Estimated by a model fitted to DFT

| Crystal | Method | Remark | Work of separation [J/m²] |
|---|---|---|---|
| strontium carbonate (001)/silicon carbide (111)A (F4̄3m) interface | ML-estimated r²SCAN+rVV10 | - | 1.37 |
| CaZn₂P₂(101̄1)/tetragonal barium titanate (100) interface | ML-estimated r²SCAN+rVV10 | - | 1.27 |
| CaSnF₆(112̄0)/yttrium phosphate (110) interface | ML-estimated r²SCAN+rVV10 | - | 1.06 |
| Co₂MnGe(111)/thallium indium ditelluride (110) interface | ML-estimated r²SCAN+rVV10 | this method failed a lab check: work of separation | 2.08 |
| ytterbium(100)/magnesium germanium nitride (010) interface | ML-estimated r²SCAN+rVV10 | this method failed a lab check: work of separation | 2.18 |
| bismuth stannate (110)/magnesium scandium sulfide (110) interface | ML-estimated r²SCAN+rVV10 | - | 1.27 |
| aluminum(111)/rutile-type magnesium fluoride (101) interface | ML-estimated r²SCAN+rVV10 | this method failed a lab check: a work of adhesion's change between two substrates | 0.33 |
| FeAl₆(111)/osmium(0001) interface | ML-estimated r²SCAN+rVV10 | - | 4.45 |
| Pnma Ni3B(010) on P-31c Ti6O(0001) | ML-estimated r²SCAN+rVV10 | - | 5.72 |
| dimolybdenum carbide (111)/potassium iodide (100) interface | ML-estimated r²SCAN+rVV10 | this method failed a lab check: work of separation | 0.75 |
| TiGa₃(101)/gadolinium tantalate (010) interface | ML-estimated r²SCAN+rVV10 | this method failed a lab check: work of separation | 1.2 |
| strontium(001)/litharge-type lead(II) oxide (001) interface | ML-estimated r²SCAN+rVV10 | this method failed a lab check: a work of adhesion's change between two substrates | 0.4 |
| F-43m NiMnSb(111) on Cmc21 Si2N2O(110) | ML-estimated r²SCAN+rVV10 | this method failed a lab check: work of separation | 2.4 |
| Pbam Ca2SnO4(010) on Pnma CaSc2O4(100) | ML-estimated r²SCAN+rVV10 | - | 1.81 |
| platinum diselenide (0001)/VIr₃(110) interface | ML-estimated r²SCAN+rVV10 | - | 1.99 |
| I-42m NiSi3P4(100) on Fm-3m BaS(100) | ML-estimated r²SCAN+rVV10 | - | 0.38 |
| tin selenide (100) (Pnma)/MgO₂H₂(0001) interface | ML-estimated r²SCAN+rVV10 | - | 0.26 |
| tungsten ditelluride (001)/Mo₃Ga(111) interface | ML-estimated r²SCAN+rVV10 | - | 1.83 |
| cubic lanthanum(110)/LaRu₂(110) interface | ML-estimated r²SCAN+rVV10 | - | 3.28 |
| R-3m SrSn2As2(0001) on Cmcm ZrSi2(021) | ML-estimated r²SCAN+rVV10 | - | 0.91 |
| BaAgSb(101̄0)/rubidium tetrafluoroaluminate (001) interface | ML-estimated r²SCAN+rVV10 | - | 0.38 |
| indium arsenide (110)/cesium hydride (110) interface | ML-estimated r²SCAN+rVV10 | - | 1.05 |
| gallium fluoride (011̄2)/disilicon dinitride oxide (110) interface | ML-estimated r²SCAN+rVV10 | - | 1.9 |
| Cu3Au(111) on MoSi2(101) (molybdenum disilicide structure) | ML-estimated r²SCAN+rVV10 | this method has passed no lab check, and failed one on pairs that react | 3.15 |
| copper tantalum selenide (100)/strontium oxide (100) interface | ML-estimated r²SCAN+rVV10 | - | 0.92 |
| rubidium hexachloroplatinate (110)/Ca₃PN(110) interface | ML-estimated r²SCAN+rVV10 | - | 1.4 |
| Fm-3m LaBi(100) on Pm-3m YMg(111) | ML-estimated r²SCAN+rVV10 | - | 1.32 |
| niobium monoboride (001)/RbNdS₂(101̄4) interface | ML-estimated r²SCAN+rVV10 | this method failed a lab check: work of separation | 1.08 |
| Cu₃Au(100)/silver(100) interface | ML-estimated r²SCAN+rVV10 | - | 2.81 |
| TiIr₃(100)/strontium pyroniobate (010) interface | ML-estimated r²SCAN+rVV10 | this method failed a lab check: work of separation | 1.62 |
| P63/mcm Sc5Si3(0001) on Pnma Pt3Ge2(101) | ML-estimated r²SCAN+rVV10 | - | 3.67 |
| iron monostannide (202̄1)/titanium diboride (0001) interface | ML-estimated r²SCAN+rVV10 | - | 3.64 |